Estimates from a network trained on simulations for materials that may not exist:

When PdGe in contact with InAlAs2(110) is calculated with ML-r²SCAN, the interface energy per unit area is 0.71 J m⁻².

When the BaSr3Sn3Pt4S12(0 1 0) surface (Cmcm, orthorhombic) (from the bulk band edges) is calculated with ML-r²SCAN, the ionisation energy is 3.74 eV.

We ran ML-r²SCAN+rVV10 on BAsS4 (P63mc, hexagonal) and found that its formation energy is -0.13 eV/atom.

We ran ML-r²SCAN+rVV10 on Au(111)/GeO2(110) (rutile structure) (remark: this method failed a lab check) and found that its W_sep is 0.73 J m⁻².

When non-crystalline Si0.77Zr0.18B0.05O0.79N0.79 is calculated with ML-r²SCAN with HSE06's shift (remark: a learned potential made the glass; this method failed a lab check), the predicted Eg (Tauc) is 3.77 eV.

When the Cd–In exchange defect in CdInSbO (R3m, rhombohedral) (charge: 0) is calculated with ML-r²SCAN+rVV10, the antisite pair formation energy (nearby sites) is 0.40 eV.

When BaPa2N4 (Fd-3m, cubic) is calculated with ML-r²SCAN, the static dielectric constant κ is 29.9.

When ZrTa2PbC2 (P-3m1, trigonal) is calculated with ML-r²SCAN, the formation energy is -0.58 eV/atom.

When Ge-site Al in GeS2 (P42/nmc, tetragonal) is calculated with ML-DD-RSH-CAM (remark: further charges may be stable), the trap level Et − Ev (0/−1) is 0.81 eV.

We ran ML-r²SCAN on Nd3Si2S8I (C2/c) and found that its mh* is 1.84 m₀.

We ran ML-HSE06 on ordered Rb0.5Li0.5CeS2 (Cmcm, orthorhombic) and found that its predicted band gap is 2.42 eV.

We ran ML-r²SCAN on Li10La2Hf5Sc3N15 (P21/c) (at 300 K) and found that its κL (isotopically pure) is 4.6 W/mK.

When Zn3Cd15Te13Se5 (P-1) is calculated with ML-r²SCAN+rVV10, the bulk elastic modulus is 44.2 GPa.

When Rh(001)/V-terminated SrVO3(001) (cubic perovskite type) is calculated with ML-r²SCAN+rVV10 (remark: this method failed a lab check), the W_sep is 2.31 J m⁻².

When the hexagonal Tc(0001)/orthorhombic Sb2S3(101) contact is calculated with ML-r²SCAN+rVV10 with HSE06 band edges (remark: this method failed a lab check), the Schottky barrier to the conduction band is 0.88 eV.

We ran ML-r²SCAN on the Ca3Ti2O7(2 0 1) surface (Pnma, orthorhombic) and found that its ionisation energy is 5.87 eV.

We ran ML-r²SCAN on Ir5LiAl4 (P4/mmm, tetragonal) and found that its unscreened plasma frequency is 5.93 eV.

We ran ML-r²SCAN on non-crystalline Mg87O13 (at.%, mass density 2.376 g cm⁻³) (remark: a learned potential made the glass) and found that its DC dielectric constant is 13.8.

When LaSnTe2 (Pmc21) is calculated with ML-r²SCAN+rVV10, the bulk elastic modulus is 46.6 GPa.

When the (010) surface of AlIn3Si8Ag4As16 (P21/c) is calculated with ML-r²SCAN, the adsorption energy E_ads of O at the r2SCAN level is -0.17 eV.

When NbBeSi (P63/mmc, hexagonal) is calculated with ML-r²SCAN, the predicted band gap is 0.00 eV.

When the BaMgSe2(1 0 0) surface (Pnma, orthorhombic) (from the bulk band edges) is calculated with ML-HSE06, the ionisation energy is 5.54 eV.

We ran ML-r²SCAN+rVV10 with HSE06 band edges on WSe2 monolayer on a CoSi2(110) electrode (remark: this method failed a lab check) and found that its Schottky barrier to the conduction band is 0.86 eV.

We ran ML-r²SCANh on In31AlN32 (Pm-3m, cubic) and found that its predicted band gap is 0.91 eV.

We ran ML-r²SCAN+rVV10 on Fm-3m SrF2(111) on R-3m CaCN2(01-12) (remark: this method failed a lab check) and found that its W_sep is 0.70 J m⁻².

When SnS (P63mc, hexagonal) is calculated with ML-HSE06, on the structure from r²SCAN+rVV10, the ε∞ (HSE06) is 8.3.

We ran ML-r²SCAN on the NiSc6S6(0001) surface (R-3, rhombohedral) and found that its WF is 4.47 eV.

When non-crystalline Ge31Te20Se49 (at.%) is calculated with ML-r²SCAN (remark: a learned potential made the glass), the DC dielectric constant is 11.6.

When SrNiO2 (Cmcm) is calculated with ML-r²SCAN+U, the static dielectric constant κ is 13.3.

We ran ML-r²SCAN+rVV10 with HSE06 band edges on Te-site N in ScAlTe3 (Cmc21, orthorhombic) (remark: further charges may be stable) and found that its trap level Et − Ev (0/−1) is 0.04 eV.

We ran ML-r²SCAN+rVV10 on I4/mmm NbPd3(112) on Fm-3m PoO2(111) (remark: this method failed a lab check) and found that its W_sep is 2.36 J m⁻².

When the (111) surface of K2Ba2ZrSb2Te2 (P21/c) (from the bulk band edges) is calculated with ML-HSE06, the ionisation energy is 3.65 eV.